# Neural-network predictions for possibly hypothetical materials (not calculations)

## Ge16H11ClN2O3 (space group P-1, #2)
ML-r²SCAN + SOC results
r2SCAN Eg w/ SOC: 1.62 eV

## thallium tetrachlorogallate (space group Pnma, #62)
ML-r²SCAN + SOC results
r2SCAN Eg w/ SOC: 4.55 eV

## CaSrBiSbO6 (space group R3)
ML-r²SCAN + SOC results
r2SCAN Eg w/ SOC: 2.75 eV

## C6H12N6O10Ca (space group P-1, #2)
ML-r²SCAN + SOC results
r2SCAN Eg w/ SOC: 3.09 eV

## Na2NpCu2S4 (space group C2/m)
ML-r²SCAN + SOC results
r2SCAN Eg w/ SOC: 0.58 eV

## LaAl2P2 (space group P2_1/c, #14)
ML-r²SCAN + SOC results
r2SCAN Eg w/ SOC: 0.87 eV

## KMgInCl6 (space group P-31c, #163)
ML-r²SCAN + SOC results
r2SCAN Eg w/ SOC: 4.60 eV

## Ca4Sc2InGaO10 (space group P2, #3)
ML-r²SCAN + SOC results
r2SCAN Eg w/ SOC: 3.75 eV

## K2Ag2ThSe4 (space group C2/m, #12)
ML-r²SCAN + SOC results
r2SCAN Eg w/ SOC: 1.48 eV

## Si5H8N2O3 (space group P21)
ML-r²SCAN + SOC results
r2SCAN Eg w/ SOC: 5.90 eV

## Co3SrP2N6 (space group P-1)
ML-r²SCAN + SOC results
r2SCAN Eg w/ SOC: 0.56 eV

## TlAsO2F2 (space group Cmcm, #63)
ML-r²SCAN + SOC results
r2SCAN Eg w/ SOC: 3.37 eV

## O4H14I6N2Pb (space group P2_1/c, #14)
ML-r²SCAN + SOC results
r2SCAN Eg w/ SOC: 1.58 eV

## BaSbCuTe3 (space group P21/m)
ML-r²SCAN + SOC results
r2SCAN Eg w/ SOC: 0.40 eV

## C15H8Br2OS (space group P21)
ML-r²SCAN + SOC results
r2SCAN Eg w/ SOC: 2.52 eV

## Ag3Se2S4I3 (space group R3m, #160)
ML-r²SCAN + SOC results
r2SCAN Eg w/ SOC: 1.21 eV